Pd₃S₄ (100) (Fd3̄m) / ML-RPBE / work function: 5.30 eV
Zr5GaSn3 (P63/mcm), (0001) surface / ML-r2SCAN meta-GGA / work function: 3.50 eV